Neural-network predictions for possibly hypothetical materials:

Task: estimate the ML-r2SCAN result for LaAuAl [P-62m].
Answer: volume-normalised absorption cross-section of a small spherical particle in water over 700–1350 nm 4.58 μm²/μm³

Task: estimate the ML-r2SCAN result for Rh2Sc6O3N [C2/m].
Answer: volume-normalised absorption cross-section of a small spherical particle in water over 700–1350 nm 8.14 μm²/μm³

Q: What does ML-r2SCAN give for Sc5TcB2Te2CSe [Amm2]?
A: The volume-normalised absorption cross-section of a small spherical particle in water over 700–1350 nm is 5.27 μm²/μm³.

Task: estimate the ML-r2SCAN+rVV10 result for BiSc2N [P4/nmm].
Answer: volume-normalised absorption cross-section of a small spherical particle in water over 700–1350 nm 4.88 μm²/μm³

Task: estimate the ML-r2SCAN result for IrPt4Al [Cmmm].
Answer: volume-normalised absorption cross-section of a small spherical particle in water over 700–1350 nm 3.11 μm²/μm³

Q: What does ML-r2SCAN give for Pt4Ba2Ge3Sb [P-4m2]?
A: The volume-normalised absorption cross-section of a small spherical particle in water over 700–1350 nm is 5.58 μm²/μm³.

Q: What does ML-r2SCAN give for Hf2Mg3Te2 [Cmmm]?
A: The volume-normalised absorption cross-section of a small spherical particle in water over 700–1350 nm is 5.63 μm²/μm³.

Q: What does ML-r2SCAN+rVV10 give for V3Ba8Br [R-3m]?
A: The volume-normalised absorption cross-section of a small spherical particle in water over 700–1350 nm is 8.55 μm²/μm³.

Task: estimate the ML-r2SCAN result for Sr2Ti10InPRhN14 [I4/mmm].
Answer: volume-normalised absorption cross-section of a small spherical particle in water over 700–1350 nm 7.94 μm²/μm³

Task: estimate the ML-r2SCAN result for Sc2N3Si4 [P4212].
Answer: volume-normalised absorption cross-section of a small spherical particle in water over 700–1350 nm 7.11 μm²/μm³

Task: estimate the ML-r2SCAN result for Sn7Cu8Ho7YGe [P-6m2].
Answer: volume-normalised absorption cross-section of a small spherical particle in water over 700–1350 nm 4.66 μm²/μm³

Task: estimate the ML-r2SCAN result for TaHfMoV [F-43m].
Answer: volume-normalised absorption cross-section of a small spherical particle in water over 700–1350 nm 4.69 μm²/μm³